{"formula": "Y7PdS5(150) surface", "sg": "Cmcm", "xc": "ML-RPBE", "ΔE_H (RPBE) [eV]": -0.9}
{"formula": "Co2Ni2Ru3W2N3(001) surface", "sg": "Cm", "xc": "ML-r²SCAN", "energy of oxygen adsorption with the regularized-restored SCAN (r²SCAN) functional [eV]": 0.2}
{"formula": "ScOsGe(101) surface", "sg": "Pnma", "xc": "an ML model of the study of adsorption in HSE06 (starting from r2SCAN's structures)", "hydrogen adsorption energy calculated with the HSE06 hybrid functional [eV]": -1.2}
{"formula": "Rb4In6Sb3As9", "sg": "P1", "case": "(-111) surface", "xc": "an ML model of the study of adsorption in HSE06 (starting from r2SCAN+rVV10's structures)", "sulfur adsorption energy calculated with the HSE06 hybrid functional [eV]": -0.4}
{"formula": "La2Ni2Si", "sg": "Immm", "case": "(001) surface", "xc": "ML-RPBE", "ΔE_H (RPBE) [eV]": -0.4}
{"formula": "CdCr2O4(100) surface", "sg": "Pnma", "xc": "ML-RPBE", "ΔE_O (RPBE) [eV]": 1.3}
{"formula": "Al4Ta6Mo6InGeC9(001) surface", "sg": "P1", "xc": "an ML model of the study of adsorption in HSE06 (starting from r2SCAN's structures)", "carbon adsorption energy calculated with the HSE06 hybrid functional [eV]": 3.1}
{"formula": "HfVO3(01-12) surface", "sg": "R-3", "xc": "an ML model of the study of adsorption in HSE06+D4 (starting from r2SCAN's structures)", "energy of adsorption of H2O from the D4-corrected HSE06 hybrid functional [eV]": -1.1}
{"formula": "Fe2MnSi", "sg": "F-43m", "case": "(110) surface", "xc": "ML-RPBE", "ΔE_S (RPBE) [eV]": -2.3}
{"formula": "inverse Heusler TiFe2Co(331) surface", "xc": "ML-RPBE", "ΔE_H (RPBE) [eV]": -0.7}
{"formula": "MgIrGa5(112) surface", "sg": "Cm", "xc": "ML-RPBE", "ΔE_H (RPBE) [eV]": -0.2}
{"formula": "PrPdAl(10-10) surface", "sg": "P-62m", "xc": "ML-RPBE", "ΔE_H (RPBE) [eV]": -0.5}
{"formula": "Mo2FeB2", "sg": "P4/mbm", "case": "(211) surface", "xc": "ML-r²SCAN", "energy of oxygen adsorption with the regularized-restored SCAN (r²SCAN) functional [eV]": -1.5}
{"formula": "Mg2Ti3C2O3(11-26) surface", "sg": "R-3m", "xc": "ML-r²SCAN", "energy of oxygen adsorption with the regularized-restored SCAN (r²SCAN) functional [eV]": -1.4}
{"formula": "Ba2Ca4H2O9(10-14) surface", "sg": "R-3m", "xc": "an ML model of the study of adsorption in HSE06 (starting from r2SCAN's structures)", "ΔE_ads(OH) at the HSE06 level [eV]": 0.9}
{"formula": "WN(0001) surface", "sg": "P-6m2", "xc": "ML-r²SCAN", "E_ads of NH3 (r2SCAN) [eV]": -1.2}
{"formula": "CuSc4SnO2Te2(001) surface", "sg": "P4/mmm", "xc": "ML-RPBE", "H2O adsorption energy using the revised PBE functional of Hammer, Hansen and Nørskov [eV]": -0.3}
{"formula": "Co3Cu4(0001) surface", "sg": "R-3m", "xc": "an ML model of the study of adsorption in HSE06 (starting from r2SCAN's structures)", "hydrogen adsorption energy calculated with the HSE06 hybrid functional [eV]": -0.2}
{"formula": "Nb2AuAl3(10-12) surface", "sg": "P6_3/mmc", "xc": "ML-RPBE", "ΔE_S (RPBE) [eV]": -2.4}
{"formula": "BiCu7O12(110) surface", "sg": "Im-3", "xc": "ML-RPBE", "OH adsorption energy using the revised PBE functional of Hammer, Hansen and Nørskov [eV]": 1.1}
{"formula": "YOCl(100) surface", "sg": "Pmmn", "xc": "an ML model of the study of adsorption in HSE06+D4 (starting from r2SCAN's structures)", "energy of adsorption of OH from the D4-corrected HSE06 hybrid functional [eV]": 2.0}
{"formula": "C13H15Cl2NO(001) surface", "sg": "P2_1", "xc": "an ML model of the study of adsorption in HSE06 (starting from r2SCAN's structures)", "ΔE_ads(H2O) at the HSE06 level [eV]": -0.5}
{"formula": "Ba2CaIr(103) surface", "sg": "Immm", "xc": "ML-RPBE", "ΔE_C (RPBE) [eV]": 2.6}
{"formula": "Ca3MgZn8(0001) surface", "sg": "R3m", "xc": "ML-RPBE", "ΔE_O (RPBE) [eV]": -1.3}